According to ML-r2SCAN, CaAg₄ZnIn₂ (No. 166) has a unscreened plasma energy of free electrons of 6.43 eV.
At the ML-r2SCAN level, Mg3Cu2GeSb2 (Cmcm) shows a unscreened plasma energy of free electrons of 3.39 eV.
At the ML-r2SCAN level, La₃Ir₈Ag (No. 160) shows a unscreened plasma energy of free electrons of 2.85 eV.
At the ML-r2SCAN level, Pt₃Bi (No. 221) shows a unscreened plasma energy of free electrons of 3.65 eV.
At the ML-r2SCAN level, Zr2GaCu3Mg2 (P1) shows a unscreened plasma energy of free electrons of 3.30 eV.
At the ML-r2SCAN level, La2YSc (C2/m) shows a unscreened plasma energy of free electrons of 3.16 eV.
According to ML-r2SCAN, InTa₂Fe₅B₂ (No. 65) has a unscreened plasma energy of free electrons of 1.98 eV.
At the ML-r2SCAN level, YTaAs (No. 129) shows a unscreened plasma energy of free electrons of 3.80 eV.
According to ML-r2SCAN, Y4Ir3 (I-43d) has a unscreened plasma energy of free electrons of 2.78 eV.
At the ML-r2SCAN level, PrAuSn (No. 194) shows a unscreened plasma energy of free electrons of 2.36 eV.
According to ML-r2SCAN, SrSc4Ag5 (P4/mmm) has a unscreened plasma energy of free electrons of 4.34 eV.
According to ML-r2SCAN, Ti₆NbRh₅ (No. 71) has a unscreened plasma energy of free electrons of 3.67 eV.
At the ML-r2SCAN level, Sr₂Ni₅Mg₄ (No. 12) shows a unscreened plasma energy of free electrons of 3.21 eV.
According to ML-r2SCAN, BaAl₄Ga₂B₂Pt₆ (No. 160) has a unscreened plasma energy of free electrons of 3.86 eV.
According to ML-r2SCAN, SiZn₁₁Al (No. 12) has a unscreened plasma energy of free electrons of 6.62 eV.
At the ML-r2SCAN level, Mn₆SiPt (No. 123) shows a unscreened plasma energy of free electrons of 3.40 eV.